At the ML-r2SCAN meta-GGA level, ScPd6Zn in P4/mmm shows a plasma frequency of 4.5 eV.

According to ML-r2SCAN meta-GGA, Pd2CuAl in P4mm has a plasma frequency of 6.7 eV.

According to ML-r2SCAN meta-GGA, La2Pt4AuSn3 in P21/c has a plasma frequency of 3.6 eV.

According to ML-r2SCAN meta-GGA, CaIrIn2 in Pnma has a plasma energy in r2SCAN of 2.6 eV.

According to ML-r2SCAN meta-GGA, Mg2Zr8Ga in Immm has a plasma frequency of 2.4 eV.

According to ML-r2SCAN meta-GGA, Zn2Mn6CN in #123 has a plasma frequency of 2.8 eV.

At the ML-r2SCAN meta-GGA level, BaCrIn5 in P4/mmm shows a plasma frequency of 4.2 eV.

At the ML-r2SCAN+rVV10 level, PtLa4Te3 in #65 shows a plasma frequency of 2.1 eV.